Surrogate-model predictions

- Nb2B3(010)/LaGaO3(001) stack: ML-estimated r²SCAN+rVV10 (remark: this method failed a lab check: work of separation) ideal work of separation 2.9 J/m^2
- Pnma MgB4(100) on F-43m InP(111)A: ML-estimated r²SCAN+rVV10 ideal work of separation 1 J/m^2